# Properties predicted by machine learning (not simulated directly)

We ran ML-HSE06 on barium nickel palladium antimonide (Ba2NiPdSb2) [No. 187] and found that its predicted energy band gap is 0.00 eV.